Estimated by a model fitted to DFT

We ran estimated r2SCAN+rVV10 on Fm-3m Rh(110) on Fm-3m PtSn2(110) and found that its work of separation is 3.35 J/m².
When a Co2FeGa (111) (Fm-3m)/Co2MnSi (111) (Fm-3m) stack is calculated with estimated r2SCAN+rVV10, the work of separation is 6.01 J/m².
When P63/mmc CrSb(10-10) on P-6m2 TaN(10-10) is calculated with estimated r2SCAN+rVV10, the work of separation is 1.91 J/m².
We ran estimated r2SCAN+rVV10 on C54-type TiSi2 (010) covered by Cu (111) (remark: this method has passed no lab check, and failed one on pairs that react) and found that its work of separation is 3.02 J/m².
When a ZnAs (010) (Pbca)/LiBr (110) (Fm-3m) stack is calculated with estimated r2SCAN+rVV10, the work of separation is 0.3 J/m².
We ran estimated r2SCAN+rVV10 on Fm-3m GeTe(111) on Cmc21 Ag5SbS4(110) and found that its work of separation is 0.67 J/m².
When a Ta2Si (101) (I4/mcm)/ZrSe2 (0001) (P-3m1) stack is calculated with estimated r2SCAN+rVV10 (remark: this method failed a lab check: work of separation), the work of separation is 1.28 J/m².
We ran estimated r2SCAN+rVV10 on a Pt (111) (Fm-3m)/Co2MnSn (110) (Fm-3m) stack and found that its work of separation is 4.24 J/m².
We ran estimated r2SCAN+rVV10 on PtSi (111) covered by V (110) (remark: this method has passed no lab check, and failed one on pairs that react) and found that its work of separation is 4.25 J/m².
When Pnma Sr2Si(100) on P63/mmc GaS(0001) is calculated with estimated r2SCAN+rVV10, the work of separation is 0.7 J/m².
We ran estimated r2SCAN+rVV10 on a KAs (001) (P212121)/YPtSb (100) (F-43m) stack and found that its work of separation is 0.92 J/m².
We ran estimated r2SCAN+rVV10 on Ir(111) on NbN(110) (rock salt structure) (remark: this method has passed no lab check, and failed one on pairs that react) and found that its work of separation is 4.1 J/m².
We ran estimated r2SCAN+rVV10 on Re(0001) on YTaO4(010) (M′-fergusonite structure) (remark: this method failed a lab check: a work of adhesion's change between two substrates) and found that its work of separation is 0.83 J/m².
When a SrPd5 (11-21) (P6/mmm)/Mo2C (010) (Pbcn) stack is calculated with estimated r2SCAN+rVV10, the work of separation is 3.72 J/m².
We ran estimated r2SCAN+rVV10 on a CuAl2 (211) (I4/mcm)/Hf5Te4 (110) (I4/m) stack and found that its work of separation is 1.46 J/m².
We ran estimated r2SCAN+rVV10 on I41md NbAs(001) on Pm-3m YB6(110) and found that its work of separation is 3.83 J/m².
We ran estimated r2SCAN+rVV10 on a Pd (110) (Fm-3m)/Pd3B (001) (Pnma) stack and found that its work of separation is 3.15 J/m².
We ran estimated r2SCAN+rVV10 on a Bi2O3 (010) (P21/c)/GaN (11-20) (P63mc) stack and found that its work of separation is 0.8 J/m².
We ran estimated r2SCAN+rVV10 on a VNi3 (112) (I4/mmm)/MgTiO3 (0001) (R-3) stack (remark: this method failed a lab check: work of separation) and found that its work of separation is 1.26 J/m².
When a HfH2 (101) (I4/mmm)/ZrTe (10-11) (P-6m2) stack is calculated with estimated r2SCAN+rVV10, the work of separation is 1.97 J/m².
When an In (110) (I4/mmm)/ZrO2 (110) (P21/c) stack is calculated with estimated r2SCAN+rVV10 (remark: this method failed a lab check: work of separation), the work of separation is 0.74 J/m².
We ran estimated r2SCAN+rVV10 on C2/m SrBi2O4(100) on Pm-3m BaSnO3(100) and found that its work of separation is 0.68 J/m².
When a MgGeN2 (100) (Pna21)/ScAlN2 (110) (Pmc21) [wurtzite (10-10)] stack is calculated with estimated r2SCAN+rVV10, the work of separation is 3.87 J/m².
We ran estimated r2SCAN+rVV10 on a CuInSe2 (110) (I-42d)/CaCrO4 (101) (I41/amd) stack and found that its work of separation is 0.54 J/m².